Machine-learning estimates, not calculations

Calculations on Sc substituting for Ge beside a S atom occupying an O site in α-quartz GeO2 [P3121] with ML-estimated HSE06 yield a neutral binding energy of 1.51 eV.
With ML-HSE06, we obtain for N on B's site next to Sb on B's site in h-BN [P63/mmc] a complex binding energy with E_F at the valence band's top of -1.25 eV.
Calculations on substitutional nitrogen on the oxygen sublattice paired with tantalum on the silicon site in orthorhombic Si2N2O with estimated HSE06 yield a fixed-charge binding energy (q = -2) of -0.48 eV.
Calculations on substitutional Hf on the O sublattice next to a Be interstitial in monoclinic HfO2 with estimated HSE06 yield a fixed-charge binding energy (q = 0) of 1.55 eV.